Q: What does ML-DFT (r2SCAN) give for Ba3SrSc2Nb4TeO11 [P2_1/m] (temperature: 300)?
A: The mean κ_lat at 300 K with no phonon–isotope scattering (r2SCAN phonon BTE) is 5.9 W m⁻¹ K⁻¹.

Q: What does ML-DFT (r2SCAN) give for LuBiS3 [Pnma] (temperature: 300)?
A: The mean κ_lat at 300 K with no phonon–isotope scattering (r2SCAN phonon BTE) is 1.86 W m⁻¹ K⁻¹.